Estimated by a model fitted to DFT

| Formula | Method | Remark | Interfacial work of separation [J m⁻²] |
|---|---|---|---|
| TbMg(100) [Pm3̄m]/magnesium iodide (011̄1) [P3̄m1] | ML-r2SCAN+rVV10 | this method failed a lab check: work of separation | 1.05 |
| beryllium(0001) [P6₃/mmc]/MgAl₂C₂(0001) [P3̄m1] | ML-r2SCAN+rVV10 | this method failed a lab check: work of separation | 1.56 |